Machine-learning estimates, not calculations

Q: What does estimated r²SCAN+rVV10 give for P6/mmm HfB₂(0001) with a P6₃/mmc CuS(0001) overlayer?
A: The work of separation is 4.32 J/m².

Task: estimate the estimated r²SCAN+rVV10 result for C2/m TaTe2(20-1) on C2/c Nb2O5(100) (remark: this method failed a lab check: work of separation).
Answer: work of separation 0.31 J/m²

Q: What does estimated r²SCAN+rVV10 give for Cmc2₁ Si₂N₂O(110) with a P4₂/mnm Bi₂MgO₆(101) overlayer?
A: The work of separation is 3.43 J/m².

Q: What does estimated r²SCAN+rVV10 give for Pm-3m HoTl(100) with a Fm-3m ScS(100) overlayer?
A: The work of separation is 1.87 J/m².

Q: What does estimated r²SCAN+rVV10 give for Fm-3m RbCl(100) with an I4₁md NbAs(101) overlayer (remark: this method failed a lab check: work of separation)?
A: The work of separation is 0.37 J/m².

Q: What does estimated r²SCAN+rVV10 give for I4₁/a CaWO₄(001) with a Pm-3m LaSn₃(100) overlayer (remark: this method failed a lab check: work of separation)?
A: The work of separation is 0.8 J/m².

Q: What does estimated r²SCAN+rVV10 give for I-42d AgGaS2(101) on R-3m SrCN2(01-12)?
A: The work of separation is 0.66 J/m².

Q: What does estimated r²SCAN+rVV10 give for Fm-3m Mg₂Si(110) with a C2/m CuAl(11-2) overlayer (remark: this method failed a lab check: work of separation)?
A: The work of separation is 2.03 J/m².

Task: estimate the estimated r²SCAN+rVV10 result for I-4m2 KGa₃(112) with a P6₃/mmc SrCuAs(10-10) overlayer.
Answer: work of separation 1.2 J/m²

Q: What does estimated r²SCAN+rVV10 give for P63mc ZnO(10-10) on Pbca HfO2(001)?
A: The work of separation is 1.56 J/m².

Task: estimate the estimated r²SCAN+rVV10 result for F-43m GaAs(100) with a R-3m CuInO₂(11-20) overlayer.
Answer: work of separation 1.25 J/m²

Task: estimate the estimated r²SCAN+rVV10 result for P6/mmm BaAg₅(10-10) with a Pmmn RuB₂(100) overlayer.
Answer: work of separation 2.34 J/m²

Task: estimate the estimated r²SCAN+rVV10 result for Pm-3m NbRh₃(110) with a Pmmn Cu₃Sn(100) overlayer.
Answer: work of separation 3.44 J/m²

Task: estimate the estimated r²SCAN+rVV10 result for Cc Ga₂Se₃(010) with a F-43m LiZnP(110) overlayer.
Answer: work of separation 1.15 J/m²

Q: What does estimated r²SCAN+rVV10 give for P63/mmc Ta4AlC3(0001) on R-3m Ti5Al2C3(0001)?
A: The work of separation is 5.23 J/m².

Task: estimate the estimated r²SCAN+rVV10 result for Fm-3m LaSb(100) with a P6₃/mmc Dy(0001) overlayer.
Answer: work of separation 1.61 J/m²